Estimated by a model fitted to DFT

compound  space group  system  theory  result
α-quartz SiO2  -  complex of a Mg_Si substitution and P on the O site  surrogate HSE06  Fermi-level-dependent binding energy at the conduction band's bottom -1.34 eV
beta-Ga2O3  -  nitrogen at an oxygen site paired with a sodium atom occupying a gallium site  ML-estimated HSE06  binding energy of the +4 complex 3.43 eV
MgO  Fm-3m  Ni_i-O_i complex  surrogate HSE06  charge-conserving binding energy for Ni_i(+1) + O_i(0) → Ni_i–O_i(+1) 0.43 eV
cubic BN  -  I occupying one N site paired with Be substituting for B at nearest-neighbour distance  ML-predicted HSE06  energy lowering upon pairing, Be_B(-1) + I_N(0) → Be_B–I_N(-1) 0.97 eV
c-Si  -  Pd_Si-Co_i pair  estimated HSE06  binding energy (attraction positive) for Pd_Si(-1) + Co_i(+1) → Pd_Si–Co_i(0) 0.97 eV
wurtzite GaN  -  Li substituting for Ga as a nearest neighbour of one K atom in place of a host Ga atom  surrogate HSE06  pair binding energy (K_Ga(0) + Li_Ga(0) → K_Ga–Li_Ga(0)) 2.37 eV
cubic CaF2  -  single F vacancy directly beside substitutional C on the F site  estimated HSE06  binding energy (positive if they attract) (C_F(+3) + v_F(+1) → C_F–v_F(+4)) -0.6 eV
zinc-blende GaP  -  C on P's site next to Zr on Ga's site  estimated HSE06  pair binding energy for a Fermi level at the valence band's top 0.6 eV
4H-SiC  P63mc  Cl substituting for C directly beside a single F atom replacing C  ML-HSE06  binding energy of the +4 complex -0.14 eV
m-ZrO2  -  vacancy of O next to a vacancy of Zr  ML-estimated HSE06  binding energy, neutral complex from neutral partners 5.96 eV
beta-silicon nitride  -  Al atom occupying a Si lattice site adjacent to vanadium at an interstitial site  surrogate HSE  complex binding energy (Al_{Si}× + vanadiumᵢ•• ⇌ (Al_{Si}-vanadiumᵢ)••, > 0 is attractive) 0.97 eV
InGaZnO4  P2/m  substitutional rhenium on the zinc sublattice beside fluorine in place of one oxygen atom, an ordered alloy  surrogate HSE06  energy released by the reaction F_O(+1) + Re_Zn(+3) → F_O–Re_Zn(+4) -1.23 eV
hexagonal GeO2  -  one Al atom in place of a host Ge atom directly beside one Se atom in place of a host O atom  surrogate HSE06  binding energy with pair and constituents neutral 1.47 eV
rutile SnO2  -  Sc_Sn-Mn_i complex  ML-predicted HSE06  charge-neutral pair binding energy 2.89 eV
monoclinic HfO2  -  complex of a single C atom replacing O and B occupying one Hf site at nearest-neighbour separation  ML-estimated HSE06  neutral-state association energy 4.86 eV
bromellite (BeO)  -  N on O's site next to Si on Be's site  estimated HSE06  reaction energy gain for N_O(0) + Si_Be(+2) → N_O–Si_Be(+2) 0.36 eV